Approximate values: calculated results with some random noise added.

Our approximate DFT (r2SCAN) estimate of the average segregation energy per defect for the Cu Σ5(210) grain boundary with S at interstitial site 1 is about -1.03 eV.
In the case of F on O's site next to N on O's site in wurtzite ZnO (P63mc) (remark: F_O–N_O(+5) has rearranged away from the named sites; F_O–N_O(+5) may not be converged), the metastable charge-state transition level (4+/5+) referenced to the VBM from approximate hybrid DFT (HSE06) is about -0.2 eV.
In the case of the vacancy–vacancy complex (V_F–V_Ca) in alpha-CaF2, the charge-state transition level (2-/1-) referenced to the VBM from approximate DFT (r2SCAN) is about 7.90 eV.
Approximate r2SCAN with HSE06 band edges Schottky barrier height for electrons for a WNi4 contact to Cd2SeTe(001) (remark: this method failed its lab check): about 0.07 eV.
Checked the approximate hybrid DFT (HSE06) complex binding energy for neutral pair from neutral constituents (positive if bound) for the Cr–B complex (Cr_i–B_Si) in Si and got about 1.55 eV.
Approximate r2SCAN (VASP, relaxed) predicts the segregation energy with respect to a bulk site for Si0.5Ge0.5 contacted by amorphous Ti0.50(Si,Ge)0.50 (wide sample 6) with Sb in place of Ge at site 5 of plane 4 (neighboring atoms: 3 Ge, 1 Si) to be -0.7 eV.
Our approximate r2SCAN+rVV10 with HSE06 band edges estimate of the ΔE_v (GeSe relative to WTeSe) for a bilayer with WTeSe on top of GeSe (remark: this method failed a lab check: barrier for holes) is about -0.15 eV.
In the approximate DFT (r2SCAN) description of Te substituting for As at the In0.25Ga0.75As/GaAs(001) heterointerface (2D concentration of 1.56×10¹⁴ atoms per cm²), the interfacial segregation energy relative to bulk In0.25Ga0.75As is 0.03 eV.
